{"compound": "Sr2CaCdPt6S6", "space_group": "C2, monoclinic", "method": "ML-DFT (r2SCAN)", "effective mass (holes) [mₑ]": 1.23}
{"compound": "CsHV2O6", "space_group": "Cmc21", "method": "ML-r²SCAN+rVV10", "effective mass (holes) [mₑ]": 7.3}